Machine-learning estimates, not calculations

ML-estimated HSE06 gives the N_i-Sc_Ga complex in cubic gallium phosphide a pairing energy (Sc_Ga^{0} + N_i^{1+} → (Sc_Ga-N_i)^{1+}, energy cost of separating the pair) of 0.39 eV.

ML-estimated HSE06 predicts that the Mo_Ga-As_N complex in wurtzite gallium nitride has a pairing energy (Fermi energy at the valence band edge, energy cost of separating the pair) of -0.04 eV.

ML-estimated HSE06 gives Na on Mg's site next to interstitial Mn in MgO [Fm-3m] a pairing energy (neutral pair from neutral constituents, energy cost of separating the pair) of 4.97 eV.

estimated HSE06 predicts that the Te_O-N_O complex in α-alumina [No. 167] has a pairing energy (N_O^{0} + Te_O^{0} → (N_O-Te_O)^{0}, energy cost of separating the pair) of 0.73 eV.

ML-estimated HSE06 gives the Sn_i-Mg_Sn complex in rutile tin dioxide [No. 136] a pairing energy (neutral pair from neutral constituents, energy cost of separating the pair) of 6.63 eV.

ML-estimated HSE06 gives the C_i-Ge_O complex in rutile germanium dioxide a pairing energy (Fermi energy at the valence band edge, energy cost of separating the pair) of -4.87 eV.

ML-HSE06 predicts that the Si_N-Nb_Al complex in wurtzite aluminum nitride has a pairing energy (Fermi energy at the valence band edge, energy cost of separating the pair) of -1.89 eV.

ML-estimated HSE06 gives the N_i-La_Hf complex in monoclinic hafnium oxide a pairing energy (neutral pair from neutral constituents, energy cost of separating the pair) of 2.55 eV.

ML-predicted HSE06 predicts that As on O's site next to Sn on Y's site in cubic Y2O3 [Ia-3] has a pairing energy (neutral pair from neutral constituents, energy cost of separating the pair) of 3.29 eV.

ML-HSE06 gives the H_i-Li_Mo complex in molybdenite (molybdenum disulfide) [No. 194] a pairing energy (Li_Mo^{1-} + H_i^{1+} → (Li_Mo-H_i)^{0}, energy cost of separating the pair) of 1.43 eV.

surrogate HSE06 gives the S_O-P_Ga complex in beta-gallium oxide a pairing energy (P_Ga^{2+} + S_O^{2+} → (P_Ga-S_O)^{4+}, energy cost of separating the pair) of -1.11 eV.

surrogate HSE06 gives the Mo_Ca-In_Ca complex in alpha-calcium fluoride a pairing energy (In_Ca^{1-} + Mo_Ca^{2-} → (In_Ca-Mo_Ca)^{3-}, energy cost of separating the pair) of 0.22 eV.

ML-predicted HSE06 predicts that the C_Hf-Ba_Zr complex in monoclinic HfZrO4 (HZO) [No. 7] (atomically ordered alloy) has a pairing energy (Ba_Zr^{2-} + C_Hf^{4-} → (Ba_Zr-C_Hf)^{6-}, energy cost of separating the pair) of -0.04 eV.

ML-estimated HSE06 gives the C_i-Sb_Ge complex in diamond-cubic germanium a pairing energy (Sb_Ge^{1+} + C_i^{1-} + e⁻ → (Sb_Ge-C_i)^{1-}, energy cost of separating the pair) of 0.55 eV.

ML-predicted HSE06 predicts that the Si_Al-C_Al complex in zinc-blende aluminum arsenide has a pairing energy (neutral pair from neutral constituents, energy cost of separating the pair) of 1.07 eV.

ML-HSE06 predicts that Ca on Si's site next to Mo on Si's site in Si2N2O [Cmc21] has a pairing energy (Ca_Si^{2-} + Mo_Si^{0} → (Ca_Si-Mo_Si)^{2-}, energy cost of separating the pair) of 0.38 eV.

ML-predicted HSE06 predicts that the Va_C-Ag_C complex in diamond (carbon) has a pairing energy (Ag_C^{1-} + Va_C^{1-} → (Ag_C-Va_C)^{2-}, energy cost of separating the pair) of 8.49 eV.

surrogate HSE06 predicts that the Y_Zn-N_S complex in sphalerite (zinc sulfide) has a pairing energy (Fermi energy at the conduction band edge, energy cost of separating the pair) of 0.67 eV.

surrogate HSE06 gives the Cu_i-In_Si complex in zircon-type hafnium silicate a pairing energy (In_Si^{0} + Cu_i^{2+} → (In_Si-Cu_i)^{2+}, energy cost of separating the pair) of 1.26 eV.

surrogate HSE06 predicts that the Fe_i-Al_Si complex in 4H-silicon carbide [No. 186] has a pairing energy (neutral pair from neutral constituents, energy cost of separating the pair) of 2.74 eV.

surrogate HSE06 gives the Fe_i-S_O complex in alpha-quartz silica [No. 154] a pairing energy (S_O^{1+} + Fe_i^{1+} → (S_O-Fe_i)^{2+}, energy cost of separating the pair) of 0.36 eV.

estimated HSE06 gives Ga on B's site next to interstitial Cu in BN [F-43m] a pairing energy (Fermi energy at the valence band edge, energy cost of separating the pair) of 0.21 eV.

estimated HSE06 predicts that the In_i-Co_i complex in monoclinic InGaZnO4 (IGZO) [No. 10] (atomically ordered alloy) has a pairing energy (Co_i^{1+} + In_i^{1+} + e⁻ → (Co_i-In_i)^{1+}, energy cost of separating the pair) of 0.11 eV.

ML-predicted HSE06 predicts that the Cu_i-Co_i complex in zincite (zinc oxide) has a pairing energy (Fermi energy at the valence band edge, energy cost of separating the pair) of -1.55 eV.